Within ML-DFT-r2SCAN, gallium niobate in #12 (at 300 K) is found to have a κL at 100 nm grain size of 6 W m-1 K-1.
Ba2HfO16Te3V2 in #141 (at 300 K) was studied in ML-r2SCAN+U, where its κL at 100 nm grain size equals 1.6 W m-1 K-1.
GaLuO3 in #185 (at 300 K) was studied in ML-DFT-r2SCAN, where its κL at 100 nm grain size equals 7 W m-1 K-1.
Ca4Se3Te in #8 (at 300 K) was studied in ML-r2SCAN+rVV10, where its κL at 100 nm grain size equals 2.3 W m-1 K-1.
Within ML-DFT-r2SCAN, BaO8Y2Zr2 in #14 (at 300 K) is found to have a κL at 100 nm grain size of 2.0 W m-1 K-1.
KScH2As2O8 in C2/c (at 300 K) was studied in ML-DFT-r2SCAN, where its κL at 100 nm grain size equals 1.1 W m-1 K-1.
CrGaLa2O6 in #148 (at 300 K) was studied in ML-r2SCAN+U, where its κL at 100 nm grain size equals 2.7 W m-1 K-1.
Within ML-DFT-r2SCAN, BaCCuF2O3 in #57 (at 300 K) is found to have a κL at 100 nm grain size of 1.5 W m-1 K-1.
Within ML-r2SCAN+rVV10, Ag5Ca2Sb5Sr3 in #19 (at 300 K) is found to have a κL at 100 nm grain size of 0.6 W m-1 K-1.
Ge2H6N4O4PRb in #43 (at 300 K) was studied in ML-r2SCAN+rVV10, where its κL at 100 nm grain size equals 1.2 W m-1 K-1.
FTeTm in #129 (at 300 K) was studied in ML-DFT-r2SCAN, where its κL at 100 nm grain size equals 2.2 W m-1 K-1.
DyTe2Tl in #166 (at 300 K) was studied in ML-r2SCAN+rVV10, where its κL at 100 nm grain size equals 1.0 W m-1 K-1.
Ga4TiO8 in I41md (at 300 K) was studied in ML-DFT-r2SCAN, where its κL at 100 nm grain size equals 4 W m-1 K-1.
Ba3AsPS7 in Pnma (at 300 K) was studied in ML-r2SCAN+rVV10, where its κL at 100 nm grain size equals 0.6 W m-1 K-1.
aluminum antimonate in #33 (at 300 K) was studied in ML-DFT-r2SCAN, where its κL at 100 nm grain size equals 10 W m-1 K-1.
Br4NpO2Rb2 in #12 (at 300 K) was studied in ML-r2SCAN+rVV10, where its κL at 100 nm grain size equals 0.43 W m-1 K-1.